Surrogate-model predictions

## GaP (space group F-43m), interstitial S, q = 0, zinc-blende
estimated HSE06 results
hopping barrier for long-range diffusion: 1.16 eV

## wurtzite GaN, Fe substituting for Ga directly beside Ti on the Ga sublattice
ML-predicted HSE06 results
remark: shallow levels aren't counted
thermodynamic charge transition level (+1/0) from the valence band: 2.11 eV

## wurtzite ZnO (space group P63mc), complex of Cu in place of one Zn atom and P in place of one O atom
ML-estimated HSE06 results
binding energy (positive if they attract) (Fermi level at the conduction band's bottom): 0.62 eV

## polar orthorhombic HfO2, single Lu atom replacing Hf directly beside Lu substituting for Hf
ML-estimated HSE06 results
binding energy with the Fermi level at the conduction band's bottom: -0.15 eV

## hexagonal BN, C in place of one N atom paired with a Na atom occupying a B site
ML-estimated HSE06 results
association energy for C_N(0) + Na_B(-1) → C_N–Na_B(-1): 1.47 eV

## carbon (space group Fd-3m, No. 227), complex formed by the Fe interstitial and the vanadium interstitial
estimated hybrid DFT (HSE06) results
binding energy (positive if they attract) (Fe_i(0) + vanadium_i(-1) → Fe_i–vanadium_i(-1)): 2.8 eV

## monoclinic ZrO2, nearest-neighbor pair of Ga on the Zr site and an Ag atom occupying a Zr site
estimated HSE06 results
energy released by the reaction Ag_Zr(+1) + Ga_Zr(0) → Ag_Zr–Ga_Zr(+1): 1.07 eV

## zircon (ZrSiO4), interstitial Si and Ge on the Si sublattice side by side
ML-predicted HSE06 results
complex binding energy with E_F at the valence band's top: 0.29 eV

## 4H-SiC, nearest-neighbor pair of antimony on the silicon site and substitutional chlorine on the carbon sublattice
estimated HSE06 results
remark: shallow levels aren't counted
E(+1/0) − E_VBM: 2.44 eV

## InGaZnO4, Ca atom at an interstitial site carrying total charge +2, ordered crystalline
ML-HSE06 results
diffusion barrier: 1.04 eV

## zinc-blende ZnSe, Li substituting for Zn paired with a Mn interstitial
surrogate HSE06 results
fixed-charge binding energy for Li_Zn(-1) + Mn_i(0) → Li_Zn–Mn_i(-1): 0.26 eV

## zinc-blende GaAs (space group F-43m), interstitial C next to interstitial vanadium (V, which isn't a vacancy)
surrogate hybrid DFT (HSE06) results
remark: shallow levels aren't counted
charge-state transition level (0/−) referenced to the VBM: 1.18 eV

## β-Si3N4 (space group P63/m), yttrium in place of one silicon atom beside rhenium at a silicon site
ML-estimated HSE06 results
E_B (neutral): 2.88 eV

## bixbyite Y2O3, vacancy left by a missing O atom as a nearest neighbour of Be substituting for Y
ML-estimated HSE06 results
fixed-charge binding energy (q = +2): 1.38 eV

## α-Al2O3, Li occupying one Al site with Fe at a site normally held by Al as its nearest neighbour
ML-HSE06 results
charge-conserving binding energy for Fe_Al(+1) + Li_Al(+1) → Fe_Al–Li_Al(+2): 0.37 eV

## rock-salt MgO, Te on the O site next to an extra, interstitial Co atom
estimated HSE06 results
binding energy with pair and constituents neutral: 0.5 eV

## tetragonal SrTiO3, substitutional Ge on the Sr sublattice paired with Mg at a Ti site
ML-HSE06 results
association energy for Ge_Sr(0) + Mg_Ti(-2) → Ge_Sr–Mg_Ti(-2): 0.15 eV

## zinc-blende InP, Ti_In-N_i pair
ML-estimated HSE06 results
remark: shallow levels aren't counted
charge transition level (+1/0) below the conduction band minimum: 1 eV

## Ag, substitutional Mg on the Ag sublattice diffusing with a Ag vacancy, fcc
ML-r2SCAN results
long-range migration barrier: 0.72 eV

## HfZrO4 (space group Pc), B_Hf-Cd_Hf pair, an ordered alloy
ML-HSE06 results
defect-pair binding energy for B_Hf(+1) + Cd_Hf(+1) → B_Hf–Cd_Hf(+2): 1.25 eV

## wurtzite aluminum nitride, vanadium hopping between interstitial positions, charge state +1
ML-estimated HSE results
migration barrier: 2.49 eV

## silicon, Se_Si substitution next to a Fe atom at an interstitial site
ML-predicted HSE06 results
association energy for Se_Si(+1) + Fe_i(0) → Se_Si–Fe_i(+1): 0.43 eV

## rutile TiO2, K_Ti-V_O pair
ML-predicted HSE06 results
association energy for K_Ti(-3) + v_O(+2) → K_Ti–v_O(-1): 1.04 eV

## tetragonal rutile SnO2, Ag atom occupying a Sn site paired with substitutional Al on the Sn sublattice
ML-predicted HSE06 results
binding energy (attraction positive) for Ag_Sn(-1) + Al_Sn(-1) → Ag_Sn–Al_Sn(-2): 0.25 eV